Estimates, from a fitted model

For each compound: ML-estimated transverse sound velocity [m/s]; ML-estimated Debye temperature θ_D [K]; ML-estimated melting point [K]; ML-estimated bulk modulus [gigapascals]
NaZn0.21Ge1.79O4 2800 399 1241 71
IrHfSb 2400 274 2255 170
GeSe3O8 2400 314 794 33.2
Zr2O2S 3700 473 2178 160
LuNi0.62Co0.38Sb 2500 287 1635 104
Ag3Tl2KI3Br3 1100 109 656 17.8
FeW2K2O14 1800 237 702 27.9
SrCo0.1Ni1.9As2 2200 241 1401 61
Ga4CdAs4S 2700 299 1370 72
Ni4Sb10.32Sn1.68 2300 237 924 84
In0.1Cu2Ge0.9Se3 2000 237 991 48.2
ZrGa4S8 2600 286 1363 39.9
TiCoSe (F-43m) 3100 391 1630 124
Co2SiSe4 2400 266 1169 65
Mg2.98Y0.02Sb1.5Bi0.5 1800 206 1217 41.5
Hg3Ag4K2S6 1400 156 893 30.9
Cu0.1Ag0.9InTe2 (I-42d) 1500 161 1002 35.8
NiHfSb 2300 284 1785 131
Ba0.92Ni4Sb8.75Sn3.25 2400 263 1101 79